Calculated results with some random noise added

monoclinic HfO2, C on O's site next to Zr on Hf's site | approximate HSE06 | complex binding energy, C_O(+3) + Zr_Hf(0) → C_O–Zr_Hf(+3) 0.01 eV
HfZrO4 (Pc), vacancy on the Hf sublattice directly beside substitutional W on the Hf site, an ordered alloy | approximate HSE06 (remark: W_Hf–v_Hf can rearrange into a lower defect; v_Hf(0) can rearrange into a lower defect; the host may rearrange around v_Hf(0); v_Hf can rearrange into a lower defect; a level of W_Hf–v_Hf may be missing) | neutral-state association energy 3.96 eV
4H-SiC (P63mc), Sc_Si-Sc_Si pair | approximate HSE06 (remark: at or just beyond a band edge in HSE06) | +1/0 level relative to the VBM -0.31 eV
corundum (Al2O3), Zn atom occupying an Al site beside Si replacing an Al atom | approximate HSE06 | binding energy of the -2 complex -0.28 eV